# Predictions of a model fitted to DFT (not first-principles results)

Q: What does ML-r2SCAN meta-GGA give for PtCuZn2 (space group Amm2)?
A: The imaginary part of the interband dielectric function at 1.25 eV is 22.5.